Estimated by a model fitted to DFT

surrogate r2SCAN+rVV10 gives P63/mmc Pr(0001) on I4/m Nb5Te4(110) an interfacial work of separation of 1.61 J/m^2.
surrogate r2SCAN+rVV10 gives Ti(0001) on top of Nb2C(0001) (anti-CdI2 structure) (remark: this method has passed no lab check, and failed one on pairs that react) an interfacial work of separation of 4.8 J/m^2.